- (C8H6S4)(C4H4Br2) (P-1): ML-r2SCAN + spin-orbit coupling SOC-induced conduction-band spin splitting 0.0 meV
- Ca2SeCl2 (R-3m): ML-r2SCAN+rVV10 mdh* 2.98 mₑ
- Ti3F2O9 (No. 167): ML-r2SCAN + spin-orbit coupling SOC-induced conduction-band spin splitting 0.0 meV
- Sc(H2PO4)3 (R3c): ML-r2SCAN heat capacity per unit mass at constant volume and 298 K 0.899 J g⁻¹ K⁻¹
- AgF2 (No. 191): ML-r2SCAN Young's modulus of elasticity 48.0 GPa
- Cs4Dy2Hf3Mo3O21 (No. 2), at 300 K: ML-r2SCAN κph 1.02 W/m-K
- NaTl2IrF6 (No. 225): ML-r2SCAN ΔE to next VB (same spin) 0.000 eV
- Bi3Ru (No. 123): ML-r2SCAN spectral reflectance R(λ) at 450 nm 61.0 %
- SiGe7Se8S7O (No. 12), at 300 K: ML-r2SCAN+rVV10 κL at 100 nm grain size 1.22 W/m-K
- Co3Ir4Pt8Rh (P3m1): ML-r2SCAN ρλ product along the best axis 5.81 ×10⁻¹⁶ Ω m²
- CdGeTe2 (No. 160), at 300 K: ML-r2SCAN+rVV10 median free path ℓ of the phonons that carry heat 17.6 nm
- Hf11Sb5 (No. 97): ML-r2SCAN interband contribution to ε2 at 1.25 eV 27.4
- Cs2Mn3InAu2O4 (No. 62): ML-r2SCAN frequency of the strongest IR mode 560 cm⁻¹
- Na2CaTi4As6O25 (No. 36): ML-r2SCAN incompressibility K 79 GPa
- Y2Cu2SiO7 (No. 206): ML-r2SCAN Poisson coefficient 0.314
- Sc2CaGa2 (No. 160): ML-r2SCAN reflectance at the dip minimum 41.5 %